Estimated by a model fitted to DFT

| Crystal | Space group | Case | Method | Result |
|---|---|---|---|---|
| polar orthorhombic HfO2 | - | F_O-In_Hf pair | estimated HSE06 | binding energy (positive if they attract) (F_O(+1) + In_Hf(-1) → F_O–In_Hf(0)) 0.48 eV |
| SiC | F-43m | magnesium migration by the interstitial mechanism, 3C, charge +2 | ML-estimated HSE06 | migration barrier 2.57 eV |